Machine-learning estimates, not calculations

* Pm-3m ZrIr3(100) on P63/m Nb3Se4(10-10): surrogate r2SCAN+rVV10 work of separation 2.45 J/m²